Approximate values from a learned model (not first-principles results):

We ran ML-r²SCAN on Al and Si on each other's sites in Al2SiO5 (space group Cmcm) (charge: 0) and found that its antisite pair formation energy (nearby sites) is 0.52 eV.
When Te and Si on each other's sites in La8Si3Te4S (space group R-3m) (charge: 0) is calculated with ML-r2SCAN+rVV10, the antisite pair formation energy (nearby sites) is 0.18 eV.
We ran ML-r²SCAN on Al and Mg on each other's sites in MgAl (space group Pm-3m) (charge: 0) and found that its antisite pair formation energy (nearby sites) is 0.55 eV.
When Ba and S on each other's sites in BaS (space group Fm-3m) (charge: 0) is calculated with ML-r2SCAN+rVV10, the antisite pair formation energy (nearby sites) is 9.49 eV.
When C and S on each other's sites in Ti5C4S (space group Immm) (charge: 0) is calculated with ML-r²SCAN, the antisite pair formation energy (nearby sites) is 1.23 eV.
We ran ML-r²SCAN on Cu and Ta on each other's sites in Cu3Ta2O8 (space group P-1) (charge: 0) and found that its antisite pair formation energy (nearby sites) is 2.30 eV.
We ran ML-r²SCAN on Ag and Bi on each other's sites in Ag5Bi2O6 (space group P-31m) (charge: 0) and found that its antisite pair formation energy (nearby sites) is 0.85 eV.
When Ni and V on each other's sites in NiV2O6 (space group P-1) (charge: 0) is calculated with ML-r2SCAN+U, the antisite pair formation energy (nearby sites) is 1.77 eV.